Estimates, from a fitted model

# ML-estimated band gap [eV]; ML-estimated Debye temperature [K]
Rb₂Cd(GeSe₃)₂ = 2.17 159
ZnO₀.₈₁F₀.₁₉ = 3.76 379
Sn₀.₀₂Ge₃.₉₈TeSe₃ = 0.75 212
Ca₃Zn₃Sb₄ = 0.33 241
Tl₂Te₂.₇Se₀.₃ = 0.51 120
AgGaSiS₄ = 3.44 275
Li₁.₆Na₀.₄CuO₂ = 2.06 457
Sr5TiCu2H12O15 = 3.01 425
MgP2Ge = 2.08 400
Y₂GaCoO₆ = 2.43 519
Mg2SbN3 = 2.76 535
CsZrAlS₄ = 2.73 229
Rb₂SnC₄O₈ = 3.87 280
Cs5Y(MoO4)4 = 3.96 224
Mg₀.₉Fe₀.₁Ga₂Te₄ = 1.47 191
As2Pd3S8 = 1.85 186
Ni₀.₉₆Fe₀.₀₄O = 3.69 589
RhSnTe3 = 0.39 175
Sr₀.₇₆La₀.₂₄TiO₃ = 3.30 541
K₁.₈₈Ag₀.₁₂Se = 2.24 187
Y₂NF₃ = 4.09 459
LaCuTe₂ = 0.87 213
Ag2Pd0.01Pt0.99O3 = 1.06 209
Cs₀.₈₅Rb₀.₁₅Ce₂CuSe₄ = 1.55 186